Machine-learning estimates, not calculations

2H-AlN, B-Al pair (B_{Al}–Alᵢ) by ML-hybrid DFT (HSE06) => binding energy Eb (energy cost of separating the pair) for B_{Al} (q = 0) + Alᵢ (q = +2) ⇌ (B_{Al}–Alᵢ) (q = +2) 2.25 eV
beta-Si₃N₄, Al-Ta pair (AlSi–TaSi) by surrogate hybrid DFT (HSE06) => binding energy Eb (energy cost of separating the pair) for Al_{Si} (q = -1) + Ta_{Si} (q = -1) ⇌ (Al_{Si}–Ta_{Si}) (q = -2) -0.41 eV
InGaZnO4 (P2/m), Ta on Zn's site next to Ti on In's site, an ordered alloy by estimated hybrid DFT (HSE06) => binding energy Eb (energy cost of separating the pair) for Ta_{Zn} (q = +1) + Ti_{In} (q = +1) ⇌ (Ta_{Zn}–Ti_{In}) (q = +2) -0.15 eV
α-Al₂O₃, Ge-Li pair (GeAl–LiAl) by ML-estimated hybrid DFT (HSE06) => binding energy Eb (energy cost of separating the pair) for neutral defects 5.53 eV
wurtzite ZnO (P6₃mc, #186), Li-Zn pair (Liᵢ–Znᵢ) by ML-predicted hybrid DFT (HSE06) => binding energy Eb (energy cost of separating the pair) for Liᵢ (q = +1) + Znᵢ (q = +2) + 2 e⁻ ⇌ (Liᵢ–Znᵢ) (q = +1) -0.32 eV
4H-SiC, O-Na pair (O_{C}–Naᵢ) by estimated hybrid DFT (HSE06) => binding energy Eb (energy cost of separating the pair) for O_{C} (q = +1) + Naᵢ (q = +1) ⇌ (O_{C}–Naᵢ) (q = +2) 0.03 eV
rutile SnO₂ (P4₂/mnm, #136), Sb-O pair (Sb_{Sn}–Oᵢ) by ML-predicted hybrid DFT (HSE06) => binding energy Eb (energy cost of separating the pair) for Sb_{Sn} (q = +1) + Oᵢ (q = -2) ⇌ (Sb_{Sn}–Oᵢ) (q = -1) 0.99 eV
alpha-quartz SiO2 (P3221), C on O's site next to interstitial Be by ML-hybrid DFT (HSE06) => binding energy Eb (energy cost of separating the pair) for C_{O} (q = -1) + Beᵢ (q = +2) ⇌ (C_{O}–Beᵢ) (q = +1) 4.7 eV
monoclinic HfO₂ (P2₁/c, #14), B-Li pair (B_{Hf}–Liᵢ) by estimated hybrid DFT (HSE06) => binding energy Eb (energy cost of separating the pair) for B_{Hf} (q = -1) + Liᵢ (q = +1) ⇌ (B_{Hf}–Liᵢ) (q = 0) 1.53 eV
wurtzite GaN (P6₃mc, #186), B-C pair (B_{Ga}–Cᵢ) by ML-estimated hybrid DFT (HSE06) => binding energy Eb (energy cost of separating the pair) for B_{Ga} (q = 0) + Cᵢ (q = +1) ⇌ (B_{Ga}–Cᵢ) (q = +1) 1.89 eV
2H-WSe2 (P63/mmc), Re on W's site next to interstitial vanadium (V, which isn't a vacancy) by surrogate hybrid DFT (HSE06) => binding energy Eb (energy cost of separating the pair) for Re_{W} (q = 0) + vanadiumᵢ (q = 0) ⇌ (Re_{W}–vanadiumᵢ) (q = 0) 0.84 eV
bixbyite In₂O₃ (Ia3̄, #206), Mo-In pair (Mo_{In}–Inᵢ) by surrogate hybrid DFT (HSE06) => binding energy Eb (energy cost of separating the pair) for Mo_{In} (q = +2) + Inᵢ (q = +3) ⇌ (Mo_{In}–Inᵢ) (q = +5) -1.91 eV
2H-MoS₂ (P6₃/mmc, #194), C-N pair (Cᵢ–Nᵢ) by surrogate hybrid DFT (HSE06) => binding energy Eb (energy cost of separating the pair) for EF at midgap 2.8 eV
C (Fd-3m), vacancy of C next to interstitial Co by ML-hybrid DFT (HSE06) => binding energy Eb (energy cost of separating the pair) for neutral defects 7.16 eV